Estimated by a model fitted to DFT

film of monoclinic TaSe₃(10-1) on cubic Cr(110) / estimated r2SCAN+rVV10 / work of separation W_sep: 1.9 J/m2